Learned estimates of DFT results:

1. TaRuZr in Pmma, no. 51: ML-r2SCAN meta-GGA average interband contribution to Im(ε) in the 800–2500 nm range 39.7